# Values estimated by a neural network for possibly hypothetical materials (not simulated directly)

formula & theory & result \\
\hline
SrTiO3(110)/monoclinic BiVO4(010) heterojunction & ML-r²SCAN+rVV10 with HSE06 band edges & hole barrier from SrTiO3 into BiVO4 0.0 eV \\
AlAs(110)/RuIn3(101) heterojunction & ML-r²SCAN+rVV10 with HSE06 band edges & hole barrier from AlAs into RuIn3 -0.8 eV \\
P63/mmc CuAlO2(10-10) on Fm-3m NaBr(100) & ML-r²SCAN+rVV10 with HSE06 band edges & hole barrier from CuAlO2 into NaBr 1.0 eV \\
RbAu(110)/BaSnO3(100) heterojunction & ML-r²SCAN+rVV10 with HSE06 band edges & hole barrier from RbAu into BaSnO3 2.5 eV \\